Within ML-r²SCAN, CuIn₃P₂Se₂ (space group P-4m2, #115) is found to have an electronic permittivity by r2SCAN of 10.9.
Within ML-r²SCAN+rVV10, amorphous hafnium zirconium germanium oxide (Zr/(Hf+Zr+Ge) = 0.4, Ge/(Hf+Zr+Ge) = 0.12) (remark: a learned potential made the glass) is found to have a formation energy of -3.47 eV/atom.
Within ML-r²SCAN, amorphous AlHfTaOx (Al:Hf:Ta = 46:40:14) (remark: a learned potential made the glass) is found to have a static dielectric constant of 14.3.
Within ML-r²SCAN+rVV10, Cs2PtSe12 (space group P213) is found to have an estimated band gap of 1.33 eV.
double-layer Nb₂Se₃ was studied in ML-r²SCAN+rVV10 (remark: this method failed a lab check), where its work of separation equals 0.373 J/m².
Within ML-r²SCAN+rVV10, Sn₂GeO₆ (space group P6₃22, #182) is found to have an estimated band gap of 1.85 eV.
Within ML-r²SCAN, ScAl₃ on top of Ga₂AsP(001) is found to have an interface energy of 0.40 J/m².
Within ML-r²SCAN+D3, amorphous Ga–As–Te–Se (14 at.% Ga, 29 at.% As, 11 at.% Te and 46 at.% Se) (remark: a learned potential made the glass) is found to have a formation energy of -0.18 eV/atom.
Within ML-r²SCAN, NbZn₃ on top of InAlAs₂(001) is found to have an interface energy of 0.86 J/m².
Mg4In2Ga5 (space group P2/m) was studied in ML-r²SCAN, where its shear modulus equals 17.3 GPa.
Within ML-r²SCAN+rVV10, YSc₂In₃Te₉ (space group Pmc2₁, #26) is found to have a bulk modulus of 29.4 GPa.
Within ML-r²SCAN with HSE06 band edges, In-site Sc in ordered In₀.₅Al₀.₅N (space group I-42d, #122) (remark: further charges may be stable) is found to have a transition level above valence band (+1/0) of 0.01 eV.
Within ML-r²SCAN with HSE06 band edges, an interstitial H atom in β-FeSi₂ (Δμ at the growth limit of lowest defect ΔHf) (remark: further charges may be stable) is found to have a formation energy with Fermi level in mid gap of 1.48 eV.
Within ML-r²SCAN, GaGeC₂ (space group Pna2₁, #33) is found to have a static permittivity of 11.7.
amorphous Hf-Zr-Al-O-N (cation ratio Hf:Zr:Al = 65:17:18, N/(N+O) = 0.47) was studied in ML-r²SCAN+rVV10 (remark: a learned potential made the glass), where its density equals 8.32 g/cm³.
NaAsS₃ (space group C2/m, #12) was studied in ML-r²SCAN+rVV10, quasi-harmonic to first order, where its mean linear thermal expansion at 300 K by r2SCAN equals 32.0 10⁻⁶/K.
Within ML-r²SCAN, an amorphous SiO₂/HfO₂ stack with an oxide layer whose cations are 75% lithium and 25% dysprosium (remark: a learned potential made the glass; this method failed a lab check; the HfO2 is largely crystalline) is found to have a threshold shift of -0.763 V.
Within ML-HSE06, InSn₄As₅ (space group R3m, #160) is found to have an estimated band gap of 0.20 eV.
Within ML-r²SCAN, the (001) surface of Co3Au2Si4 (space group Cmcm) is found to have a work function of 4.79 eV.
Within ML-r²SCAN, amorphous Na67Ta21B12 oxynitride with 15% N (remark: a learned potential made the glass) is found to have a static dielectric constant of 9.5.
Within ML-r²SCAN, the TeO₂ (011) surface (space group Pnma, #62) is found to have an ionization potential of 6.88 eV.
Within ML-r²SCAN, HfTa₅B₄ (space group I4/mmm, #139) is found to have an estimated band gap of 0.00 eV.
Sc₂ZnRuGa₂ (space group P-4m2, #115) was studied in ML-r²SCAN, where its energy of formation equals -0.57 eV per atom.
Within ML-r²SCAN, a neutral Pd monovacancy in SrPdIn (space group Pnma, #62) (at the Pd-rich extreme) is found to have a defect formation energy of 1.56 eV.
amorphous Al-Ga-O-N (cation ratio Al:Ga = 71:29, N/(N+O) = 0.39) was studied in ML-r²SCAN (remark: a learned potential made the glass), where its estimated gap with tail states equals 2.68 eV.
Within ML-HSE06, BaCaSiS₄ (space group P2₁/m, #11) is found to have an electronic permittivity of 4.41.
Within ML-r²SCAN+rVV10, the K₂Te(110)/TlInS₂(10-10) interface, coincidence cell 2 (remark: this method failed a lab check) is found to have a work of separation of 0.49 J/m².
Rb2Pt2 (space group P63/mmc) was studied in ML-PBE0, where its estimated band gap equals 1.06 eV.
YHfCoSe₂S₂ (space group C2, #5) was studied in ML-HSE06, where its mean electron mass equals 0.83 electron masses.
Within ML-r²SCAN, Zr2Si on In2AsP(110) is found to have an interface energy of 0.07 J/m².
amorphous Zr70Ca30 was studied in ML-r²SCAN (remark: a learned potential made the glass; the modulus is about 15% above a fully relaxed glass's), where its Young's modulus equals 38.5 GPa.
Within ML-r²SCAN, the LiGa₂PN₄ (110) surface (space group I-4, #82) is found to have an ionization potential of 5.35 eV.